Machine-learning estimates for known or invented materials (not first-principles results).

## ordered RbTa0.5Nb0.5O3 (#2)
ML-r2SCAN shifted to the HSE06 gap results
η_max of an ideal 0.5 μm thick solar cell (direct transitions only): 0.0 %

## RaP8 (radium phosphide) (#2)
ML-r2SCAN+rVV10 shifted to the HSE06 gap results
η_max of an ideal 0.5 μm thick solar cell (direct transitions only): 19.3 %

## Tl2YUSe4 (thallium yttrium uranium selenide) (#10)
ML-r2SCAN+rVV10 shifted to the HSE06 gap results
η_max of an ideal 0.5 μm thick solar cell (direct transitions only): 27.6 %

## C5H4BrClLiB (#14)
ML-r2SCAN+rVV10 shifted to the HSE06 gap results
η_max of an ideal 0.5 μm thick solar cell (direct transitions only): 0.0 %

## CsNiAsO4 (R-3)
ML-r2SCAN+U shifted to the HSE06 gap results
η_max of an ideal 0.5 μm thick solar cell (direct transitions only): 0.0 %

## K3PaSn2O6 (potassium protactinium tin oxide) (#12)
ML-r2SCAN+rVV10 shifted to the HSE06 gap results
η_max of an ideal 0.5 μm thick solar cell (direct transitions only): 1.4 %

## Rb3Be2PaO6 (rubidium beryllium protactinium oxide) (#164)
ML-r2SCAN shifted to the HSE06 gap results
η_max of an ideal 0.5 μm thick solar cell (direct transitions only): 0.0 %

## ReC2O3(PO4)3 (P-1)
ML-r2SCAN shifted to the HSE06 gap results
η_max of an ideal 0.5 μm thick solar cell (direct transitions only): 2.3 %

## KCaMgBr5 (C2/c)
ML-r2SCAN+rVV10 shifted to the HSE06 gap results
η_max of an ideal 0.5 μm thick solar cell (direct transitions only): 0.0 %

## EuPdRuO6 (P312)
ML-r2SCAN shifted to the HSE06 gap results
η_max of an ideal 0.5 μm thick solar cell (direct transitions only): 22.8 %

## CrMo4O15 (chromium molybdenum oxide) (#1)
ML-r2SCAN+rVV10 shifted to the HSE06 gap results
η_max of an ideal 0.5 μm thick solar cell (direct transitions only): 3.3 %

## Re6H6CdAs4O4 (P-1)
ML-r2SCAN+rVV10 shifted to the HSE06 gap results
η_max of an ideal 0.5 μm thick solar cell (direct transitions only): 18.3 %

## C15H15BrO6 (#4)
ML-r2SCAN+rVV10 shifted to the HSE06 gap results
η_max of an ideal 0.5 μm thick solar cell (direct transitions only): 0.1 %

## Gd3Sb3PO2F25 (#5)
ML-r2SCAN+rVV10 shifted to the HSE06 gap results
η_max of an ideal 0.5 μm thick solar cell (direct transitions only): 0.0 %

## C19H16Te3 (#2)
ML-r2SCAN+rVV10 shifted to the HSE06 gap results
η_max of an ideal 0.5 μm thick solar cell (direct transitions only): 14.0 %

## Na2AgI3 (sodium silver iodide) (#9)
ML-r2SCAN+rVV10 shifted to the HSE06 gap results
η_max of an ideal 0.5 μm thick solar cell (direct transitions only): 0.2 %

## MgCoCu2P3O10 (#156)
ML-r2SCAN+U shifted to the HSE06 gap results
η_max of an ideal 0.5 μm thick solar cell (direct transitions only): 2.0 %

## PbZrS3 (Pm-3m)
ML-r2SCAN shifted to the HSE06 gap results
η_max of an ideal 0.5 μm thick solar cell (direct transitions only): 21.7 %

## C13H12ClCu3O4 (#9)
ML-r2SCAN+rVV10 shifted to the HSE06 gap results
η_max of an ideal 0.5 μm thick solar cell (direct transitions only): 2.7 %

## ordered AgIn0.5Al0.5Te2 (#82)
ML-r2SCAN+rVV10 shifted to the HSE06 gap results
η_max of an ideal 0.5 μm thick solar cell (direct transitions only): 27.9 %

## CoBiTeO6 (P-31c)
ML-r2SCAN shifted to the HSE06 gap with spin–orbit coupling results
η_max of an ideal 0.5 μm thick solar cell (direct transitions only): 5.7 %

## ZnSnF6 (zinc tin fluoride) (#225)
ML-r2SCAN shifted to the HSE06 gap results
η_max of an ideal 0.5 μm thick solar cell (direct transitions only): 0.1 %

## Pt(NO3)2 (#14)
ML-r2SCAN+rVV10 shifted to the HSE06 gap results
η_max of an ideal 0.5 μm thick solar cell (direct transitions only): 0.7 %

## Ba2CdO3 (P-3m1)
ML-r2SCAN shifted to the HSE06 gap results
η_max of an ideal 0.5 μm thick solar cell (direct transitions only): 1.1 %

## Rb2CeUO6 (rubidium cerium uranium oxide) (#225)
ML-r2SCAN shifted to the HSE06 gap results
η_max of an ideal 0.5 μm thick solar cell (direct transitions only): 0.4 %

## Y2CuPtO6 (P21/c)
ML-r2SCAN+U shifted to the HSE06 gap results
η_max of an ideal 0.5 μm thick solar cell (direct transitions only): 7.3 %

## Al3Ag2Te6Au (P213)
ML-r2SCAN shifted to the HSE06 gap results
η_max of an ideal 0.5 μm thick solar cell (direct transitions only): 23.1 %

## Ag6Hg3As4S12 (#146)
ML-r2SCAN shifted to the HSE06 gap results
η_max of an ideal 0.5 μm thick solar cell (direct transitions only): 22.8 %

## RaTe (radium telluride) (#194)
ML-r2SCAN+rVV10 shifted to the HSE06 gap results
η_max of an ideal 0.5 μm thick solar cell (direct transitions only): 8.8 %

## BaPb2F6 (barium lead fluoride) (#162)
ML-r2SCAN+rVV10 shifted to the HSE06 gap results
η_max of an ideal 0.5 μm thick solar cell (direct transitions only): 0.0 %

## Tl2Pb(SeO4)2 (R-3m)
ML-r2SCAN+rVV10 shifted to the HSE06 gap results
η_max of an ideal 0.5 μm thick solar cell (direct transitions only): 0.0 %

## Ba3Al2ZnSe12O (#15)
ML-r2SCAN+rVV10 shifted to the HSE06 gap results
η_max of an ideal 0.5 μm thick solar cell (direct transitions only): 12.1 %